Machine-learning estimates, not calculations

Task: estimate the ML-estimated DFT-HSE06 result for the carbon-fluorine pair (C_Ga–F_N) in wurtzite gallium nitride in P6_3mc (remark: shallow levels aren't counted).
Answer: (1+/0) donor level above the valence band 3.17 eV

Q: What does estimated DFT-HSE06 give for the tantalum-chlorine pair (Ta_Zr–Cl_i) in monoclinic zirconia (remark: shallow levels aren't counted)?
A: The (1+/0) donor level above the valence band is 3.3 eV.

Q: What does estimated DFT-HSE06 give for Cd on Al's site next to K on Al's site in α-Al2O3 in R-3c (remark: shallow levels aren't counted)?
A: The (0/1-) acceptor level above the valence band is 1.35 eV.

Task: estimate the surrogate DFT-HSE06 result for the indium-oxygen pair (In_Si–O_N) in beta-silicon nitride (remark: shallow levels aren't counted).
Answer: (0/2-) transition level above the valence band 4.57 eV

Q: What does ML-estimated DFT-HSE06 give for the fluorine-nitrogen pair (F_i–N_i) in monoclinic hafnium oxide in P2_1/c (remark: shallow levels aren't counted)?
A: The (2+/1+) double donor level above the valence band is 1.44 eV.

Task: estimate the ML-predicted DFT-HSE06 result for the rhenium-cobalt pair (Re_Si–Co_i) in zircon-type ZrSiO4 (remark: shallow levels aren't counted).
Answer: (2-/3-) triple acceptor level above the valence band 6.42 eV

Task: estimate the surrogate DFT-HSE06 result for the cobalt-chromium pair (Co_i–Cr_i) in diamond cubic silicon (remark: shallow levels aren't counted).
Answer: (1+/0) donor level above the valence band 1.14 eV

Q: What does ML-DFT-HSE06 give for the platinum-vacancy pair (Pt_C–V_C) in 4H-silicon carbide (remark: shallow levels aren't counted)?
A: The (1+/0) donor level above the valence band is 1.48 eV.

Q: What does estimated DFT-HSE06 give for the hydrogen-manganese pair (H_i–Mn_i) in hexagonal lanthanum oxide in P-3m1 (remark: shallow levels aren't counted)?
A: The (2+/0) transition level above the valence band is 3.12 eV.

Task: estimate the estimated DFT-HSE06 result for O on F's site next to interstitial Mn in CaF2 in Fm-3m (remark: shallow levels aren't counted).
Answer: (2+/1+) double donor level above the valence band 3.59 eV

Q: What does surrogate DFT-HSE06 give for the tin-iron pair (Sn_Ga–Fe_i) in β-gallium oxide in C2/m (remark: shallow levels aren't counted)?
A: The (3+/2+) triple donor level above the valence band is 1.69 eV.

Task: estimate the surrogate DFT-HSE06 result for Ta on Si's site next to interstitial Be in HfSiO4 in I41/amd (remark: shallow levels aren't counted).
Answer: (1-/3-) transition level above the valence band 6.75 eV

Task: estimate the estimated DFT-HSE06 result for the niobium-fluorine pair (Nb_Si–F_i) in alpha-quartz silica (remark: shallow levels aren't counted).
Answer: (0/1-) acceptor level above the valence band 5.81 eV

Q: What does ML-DFT-HSE06 give for the sulfur-titanium pair (S_O–Ti_Hf) in HZO (HfZrO4) in Pc (compositionally ordered alloy) (remark: shallow levels aren't counted)?
A: The (6+/4+) transition level above the valence band is 1.05 eV.

Task: estimate the ML-DFT-HSE06 result for the beryllium-hafnium pair (Be_In–Hf_In) in bixbyite indium oxide in Ia-3 (remark: shallow levels aren't counted).
Answer: (1+/0) donor level above the valence band 0.82 eV

Task: estimate the ML-DFT-HSE06 result for a vanadium-for-silicon substitution complexed with a silicon vacancy in zinc blende SiGe (compositionally ordered alloy) (remark: shallow levels aren't counted).
Answer: (2-/3-) triple acceptor level above the valence band 1.06 eV

Task: estimate the ML-predicted DFT-HSE06 result for the lanthanum-zinc pair (La_Sc–Zn_Sc) in cubic scandium oxide (remark: shallow levels aren't counted).
Answer: (1+/0) donor level above the valence band 0.9 eV

Task: estimate the estimated DFT-HSE06 result for the lutetium-nitrogen pair (Lu_Ti–N_O) in anatase titanium dioxide (remark: shallow levels aren't counted).
Answer: (1+/2-) transition level above the valence band 2.26 eV

Task: estimate the ML-predicted DFT-HSE06 result for the niobium-phosphorus pair (Nb_In–P_In) in zinc blende indium phosphide (remark: shallow levels aren't counted).
Answer: (2+/1+) double donor level above the valence band 0.94 eV

Q: What does estimated DFT-HSE06 give for the sulfur-tin pair (S_O–Sn_Zn) in B4 zinc oxide (remark: shallow levels aren't counted)?
A: The (1+/0) donor level above the valence band is 2.46 eV.

Task: estimate the ML-estimated DFT-HSE06 result for the boron-nickel pair (B_Mo–Ni_i) in 2H-molybdenum disulfide (remark: shallow levels aren't counted).
Answer: (0/1-) acceptor level above the valence band 0.13 eV